Q: What does ML-r2SCAN+rVV10 give for rhombohedral Sb2O3 in R-3m?
A: The hole density-of-states effective mass is 2.50 m_0.

Task: estimate the ML-DFT (r2SCAN) result for ThSnO3 in R-3.
Answer: predicted smallest direct gap 2.95 eV

Task: estimate the ML-DFT (r2SCAN) result for hexagonal Ca2TiCu3HgAs6 in P63/mmc.
Answer: R(550 nm) 44.2 %

Task: estimate the ML-DFT (r2SCAN) result for orthorhombic FNi2In5 in Immm.
Answer: bare conduction-electron plasma energy E_p 5.07 eV

Q: What does ML-DFT (r2SCAN) give for tetragonal Ta2Ru5Tl2Sb in P4/mbm?
A: The E_form (SOC) is -0.09 eV/atom.

Task: estimate the ML-DFT (r2SCAN) result for NiIrZn in P4/nmm.
Answer: square root of the mean-square Fermi velocity 4.51 ×10⁵ m/s

Task: estimate the ML-hybrid DFT (HSE06) result for an orthorhombic YGdO3(111) slab in Pnma (from the bulk band edges).
Answer: electron affinity 0.07 eV

Task: estimate the ML-r2SCAN+rVV10 result for monoclinic Sr8IrFe2 in C2/m.
Answer: electron spin polarisation at ε_F -9 %